Estimates for ideal, clean interfaces

Formula & Method & Separation work [J/m^2] \\
\hline
orthorhombic Pd2B(010) on cubic Ni3Ge(100) & ML-r²SCAN+rVV10 & 4.16 \\